Provenance: each value below was estimated by a machine-learned model emulating the named method, and none was calculated or measured. Some random noise has been added.

The ML-HSE06 result for the pair binding energy of a defect pair in monolayer MoTe2 with Se on the Mo sublattice next to the Sr-on-Te substitution (remark: all defects neutral) is 2.25 eV.
Modelling the nearest-neighbour configuration of a single Pt interstitial and an interstitial Cu atom in Al2O3 (C2/m) with ML-HSE06, one finds that the binding energy (cost of moving the two defects far apart, all species neutral) is 1.2 eV.
What does ML-HSE06 give for the defect-defect binding energy of the nearest-neighbour pair of an interstitial H atom and the Ba_Ce substitutional defect in fluorite CeO2 (remark: all defects neutral)? about 3.5 eV.
In ML-HSE06, the association energy (energy released on pairing, with all species neutral) associated with a single N atom replacing O in the first coordination shell of the V_O defect in Cu2O (Pn-3m) is 0.8 eV.
The ML-HSE06 data give the neutral-state binding energy for the first-neighbour pair formed by an interstitial vanadium atom and Co at a site normally held by C in diamond as 4.2 eV.
The ML-HSE06 functional places the defect-pair binding energy (all species neutral, positive for attraction) for the Te-on-S substitution immediately neighbouring one Sr atom in place of a host Mo atom in MoS2 (P63/mmc) at 0.18 eV.
For the defect binding energy (pair and separate parts all uncharged, positive means bound) of C on the Sr sublattice paired with the Nb-on-Sr substitution at nearest-neighbour distance in SrTiO3, ML-HSE06 yields 0.6 eV.
For a complex of substitutional La on the Si site and the Ti_i defect at nearest-neighbour separation in 3C-SiC (remark: all defects neutral), the ML-HSE06 defect-defect binding energy is 2.47 eV.
Note on a defect pair in polar orthorhombic HfO2 with Au at an interstitial site next to substitutional S on the O site: defect-pair binding energy (all species neutral, positive for attraction) with ML-HSE06 is about 0.39 eV.
In the case of the nearest-neighbour pair of Si occupying one W site and Hf at an interstitial site in bulk 2H-WS2, the neutral binding energy (referenced to the two isolated neutral defects, positive if pairing is favoured) from ML-HSE06 is about 1.8 eV.
Within ML-HSE06, the association energy (energy released on pairing, with all species neutral) for a vacant S site in monolayer WS2 after capturing an adsorbed Al atom comes to about 2.5 eV.
If you need the association energy (energy released on pairing, with all species neutral) for substitutional Ca on the Zn site adjacent to C at an interstitial site in ZnO, ML-HSE06 gives about 0.7 eV.
For ZrSiO4 containing Br at a site normally held by O and Nb on the Zr sublattice as nearest neighbours, ML-HSE06 gives the defect binding energy (pair and separate parts all uncharged, positive means bound) as about 0.88 eV.
What does ML-HSE06 give for the defect-defect binding energy of a single Sb atom replacing Se paired with substitutional Mn on the Zn site at nearest-neighbour distance in zinc-blende ZnSe (remark: all defects neutral)? 3.1 eV.
The ML-HSE06 value of the pair dissociation energy (energy needed to split the neutral pair into isolated neutral defects) for substitutional Mg on the In site adjacent to an extra Sc atom between lattice sites in In2O3 (Ia-3) is 3.59 eV.
Checked the ML-HSE06 neutral binding energy (referenced to the two isolated neutral defects, positive if pairing is favoured) for an added Ru atom on top of the layer directly beside an added Ti atom on top of the layer in monolayer MoSe2 and got 2.8 eV.
For C with a substitutional B atom sitting right next to Na at a site normally held by C, we find the ML-HSE06 pair stabilization energy (energy saved by combining two neutral defects into a neutral complex) to be 2.2 eV.
The ML-HSE06 data give the defect binding energy (pair and separate parts all uncharged, positive means bound) for substitutional S on the Se site in the first coordination shell of Mn on the Zn sublattice in ZnSe as about 0.54 eV.
